According to ML-r2SCAN+rVV10 shifted to the HSE06 gap, Ca₂Hf₂Cl₃F₉ in Pm has a direct absorption onset at α = 10 μm⁻¹ of 7.3 eV.